Estimated by a model fitted to DFT

## 3C-silicon carbide (F-43m), complex formed by Be substituting for Si and P substituting for Si
estimated HSE06 results
binding energy (positive if they attract) (Be_Si(-2) + P_Si(+1) → Be_Si–P_Si(-1)): 0.97 eV

## monoclinic hafnium oxide (P21/c), complex formed by Be substituting for Hf and the Cr interstitial
ML-HSE06 results
remark: shallow levels aren't counted
transition level above valence band (-1/-2): 4.46 eV

## ZrO2 (P42/nmc), Sb migration by the interstitial mechanism, tetragonal, charge +5
ML-predicted HSE06 results
migration barrier: 2.84 eV

## α-quartz SiO2 (P3221), Se on O's site next to a vacancy of Si
ML-HSE06 results
binding energy (positive if they attract) (Se_O(0) + v_Si(0) → Se_O–v_Si(0)): 6.75 eV